Estimates for ideal, clean interfaces

We ran ML-predicted r2SCAN+rVV10 on Nb2GaC(0001) [P6_3/mmc] grown on CdS(111)A [F-43m] (remark: this method failed a lab check: work of separation) and found that its work of interfacial separation is 3 J/m2.